* Y$_2$Au$_2$As in P4/mbm, No. 127: ML-r2SCAN minimum unscreened ħω_p over polarizations 3.24 eV
* HfNb$_2$Au$_6$C$_2$N in R$\bar{3}$m, No. 166: ML-r2SCAN minimum unscreened ħω_p over polarizations 3.07 eV
* AgGa$_3$Al$_4$ in Imm2, No. 44: ML-r2SCAN minimum unscreened ħω_p over polarizations 7.51 eV
* Sc4Ti in I4/mmm: ML-r2SCAN minimum unscreened ħω_p over polarizations 1.66 eV